Task: estimate the ML-r2SCAN shifted to the HSE06 gap result for the barium iron fluoride Ba2FeF7 [#14].
Answer: photon energy hν at the 1 per micron onset of direct absorption 5.5 eV

Task: estimate the ML-r2SCAN+rVV10 result for Ag2CdGeTe3Se [#8].
Answer: phonon free energy Fph(600 K) -241 meV atom⁻¹